Estimates, from a fitted model

# ML-estimated lattice constant c [Å]; ML-estimated modulus of compression [GPa]; ML-estimated Debye temperature θ_D [K]; ML-estimated formation enthalpy [eV/atom]
Cu9Mg3Gd2P7 (P-6), 3.873 100 340 -0.62
Cd2Ge (P6222), 5.60 60 230 0.01
Ni2Ce3B2O3 (I4/mmm), 10.39 140 370 -2.07
SrNi4Sn1.8Au0.2 (I4/mcm), 7.45 100 260 -0.37
TmNdBa3S6 (R-3c), 19.59 55 240 -2.38
Mg2P0.504Si0.216Ir5B2 (P4/mbm), 3.217 250 350 -0.53
In10La16Rb3 (P-62m), 8.51 33 160 -0.45
Dy6Ni(GeS7)2 (P63), 5.91 73 300 -1.68